To the reader: each result here is what a machine-learned model estimates the named functional would give, not a calculation or measurement. Some random noise has been added.

Within surrogate HSE06, the incremental interstitial binding energy for the defect in silicon made by adding an extra Cr atom between lattice sites to the Ge3V complex (remark: all defects neutral) comes to 2.8 eV.
The table lists the surrogate HSE06 pair stabilization energy (energy saved by combining two neutral defects into a neutral complex) for substitutional Mg on the Zr site directly beside the W_i defect in ZrSiO4 as 7.4 eV.
With exchange and correlation described by surrogate r2SCAN+rVV10, the work of separation for TiN(001) on FeB-type TiB(210) with an amount of C equivalent to 1/4 ML between them (remark: this method has passed no lab check, and failed one on pairs that react) is 1.6 J/m².
In this work, the pair stabilization energy (energy saved by combining two neutral defects into a neutral complex) for the Al interstitial next to Ge on the B sublattice in BAs at the surrogate HSE06 level is 0.60 eV.
Property: best-site segregation energy; system: NiAs2 on Ge(001) with interstitial Ru at the interface (remark: an idealized interface); surrogate r2SCAN value: -2.3 eV.
System: zinc-blende CdTe with a single Ru atom replacing Cd sitting right next to one P atom in place of a host Te atom; functional: surrogate HSE06; neutral complex binding energy: 1.89 eV.
Using surrogate r2SCAN+rVV10, we find that the relaxed film-substrate work of separation for an interface holding a sheet density of 9.5e14 N atoms per cm² between Os(0001) and β-gallia-type Ga2O3(100) (remark: this method failed a lab check: a work of adhesion's change between two substrates) is 0.5 J/m2.
